Estimates from a network trained on simulations for real and hypothetical materials (not simulated directly)

Pb2V12Ti8Ca3O50 (P-1) by ML-r2SCAN+U => hole mass 17.4 m_e